{"formula": "orthorhombic Sc3MgAu2", "sg": "Pmc21, #26", "xc": "ML-r2SCAN meta-GGA", "K0 [GPa]": 86}